Surrogate-model predictions

P63/mmc AuSn(10-10) on Fm-3m MgO(100)
functional: estimated r²SCAN+rVV10
remark: this method failed a lab check: work of separation
ideal work of separation: 0.41 J m⁻²

ScNbO4(010) on an Ag2GeO3(010) substrate
functional: estimated r²SCAN+rVV10
ideal work of separation: 1.39 J m⁻²

Au(001)/N-terminated ε-Fe2N-type Ta2N(11−21) interface
functional: estimated r²SCAN+rVV10
remark: this method has passed no lab check, and failed one on pairs that react
ideal work of separation: 1.74 J m⁻²

AgInSe2(101) on a RbNdSe2(0001) substrate
functional: estimated r²SCAN+rVV10
ideal work of separation: 0.34 J m⁻²

IrO2(100) on a SrN2O6(110) substrate
functional: estimated r²SCAN+rVV10
remark: this method failed a lab check: work of separation
ideal work of separation: 1.1 J m⁻²

I4/mmm In(101) on Cmce Ga(111)
functional: estimated r²SCAN+rVV10
ideal work of separation: 1.24 J m⁻²

R-3c TeO3(01-12) on Pnma ScAlO3(001)
functional: estimated r²SCAN+rVV10
ideal work of separation: 2.76 J m⁻²

Pt2Si(100) on an In(110) substrate
functional: estimated r²SCAN+rVV10
ideal work of separation: 2.25 J m⁻²

VRh3(110) on a K3OI(100) substrate
functional: estimated r²SCAN+rVV10
remark: this method failed a lab check: work of separation
ideal work of separation: 2.05 J m⁻²

BaWO4(101) on a Ge2Sb2Te5(0001) substrate
functional: estimated r²SCAN+rVV10
ideal work of separation: 0.27 J m⁻²

Cu3Au(100) on a Cs2SnCl6(111) substrate
functional: estimated r²SCAN+rVV10
remark: this method failed a lab check: work of separation
ideal work of separation: 1.06 J m⁻²

Sc2O3(100) on a PbTe(100) substrate
functional: estimated r²SCAN+rVV10
ideal work of separation: 0.96 J m⁻²

TbHg(111) on a TbZn(100) substrate
functional: estimated r²SCAN+rVV10
ideal work of separation: 2.16 J m⁻²

Pd3Sn(111) on a SrTl(110) substrate
functional: estimated r²SCAN+rVV10
ideal work of separation: 2.06 J m⁻²

YSi(010) on an AuSn4(001) substrate
functional: estimated r²SCAN+rVV10
ideal work of separation: 1.57 J m⁻²

YAg(111) on a FeNi3(111) substrate
functional: estimated r²SCAN+rVV10
ideal work of separation: 3.18 J m⁻²

NbO(100) on an AlO2H(100) substrate
functional: estimated r²SCAN+rVV10
remark: this method failed a lab check: work of separation
ideal work of separation: 1.09 J m⁻²

NiAl(110) on a LaGa2(10-11) substrate
functional: estimated r²SCAN+rVV10
ideal work of separation: 2.2 J m⁻²

P63/mmc Pt2Si3(0001) on P63/mmc YSF(0001)
functional: estimated r²SCAN+rVV10
remark: this method failed a lab check: work of separation
ideal work of separation: 0.9 J m⁻²

B6As(01-12) on a Sr2ZnN2(110) substrate
functional: estimated r²SCAN+rVV10
ideal work of separation: 1.97 J m⁻²

tetragonal MoO2(100) on an Al(111) substrate
functional: estimated r²SCAN+rVV10
ideal work of separation: 2.39 J m⁻²

P63/mmc Ru(10-10) on Cmcm CaTi2O4(001)
functional: estimated r²SCAN+rVV10
ideal work of separation: 2.61 J m⁻²

NbRh3(111) on a SrN2O6(111) substrate
functional: estimated r²SCAN+rVV10
remark: this method failed a lab check: work of separation
ideal work of separation: 0.82 J m⁻²

Pm-3m NiAl(111) on C2/m CuAl(001)
functional: estimated r²SCAN+rVV10
ideal work of separation: 3.44 J m⁻²

LiTl(110) on a MgMoN2(10-10) substrate
functional: estimated r²SCAN+rVV10
remark: this method failed a lab check: work of separation
ideal work of separation: 1.36 J m⁻²

FeRh(110) on a MnGa(001) substrate
functional: estimated r²SCAN+rVV10
ideal work of separation: 3.94 J m⁻²

AuBr(001) on a SrSi6N8(100) substrate
functional: estimated r²SCAN+rVV10
ideal work of separation: 0.39 J m⁻²

R-3m CuCrO2(1-102) on P21/c SrBiO3(10-1)
functional: estimated r²SCAN+rVV10
ideal work of separation: 1.7 J m⁻²

Ag3Sn(100) on a cubic GeTe(110) substrate
functional: estimated r²SCAN+rVV10
remark: this method failed a lab check: work of separation
ideal work of separation: 0.86 J m⁻²

RbSmO2(10-11) on a Ge(111) substrate
functional: estimated r²SCAN+rVV10
ideal work of separation: 0.83 J m⁻²

Pmmn Cu3Al(100) on I4/mcm Fe2B(101)
functional: estimated r²SCAN+rVV10
ideal work of separation: 3.17 J m⁻²

Au(001)/scheelite-type SrMoO4(112) interface
functional: estimated r²SCAN+rVV10
remark: this method failed a lab check: a work of adhesion's change between two substrates
ideal work of separation: 0.62 J m⁻²